# Machine-learning estimates (not simulated directly)

[ML-r2SCAN] BeLi (space group Fd-3m): resistivity at 300 K = 7.8 μΩ cm
[ML-r2SCAN with HSE06 band edges] CaSi2/GaAs(110) stack (remark: this method failed a lab check): electron barrier = 0.57 eV
[ML-r2SCANh] Mn3YN4 (space group P21212): estimated band gap = 0.87 eV
[ML-r2SCAN] AlGe3N5 (space group Cc): electron effective mass = 0.28 m_e